Estimates, from a fitted model

MnReSn (P-62m, hexagonal) (room temperature) — ML-estimated lattice constant a: 8.5 Å
Ba6P2H15N3O (P-3, trigonal) (room temperature) — ML-estimated lattice constant a: 8.2 Å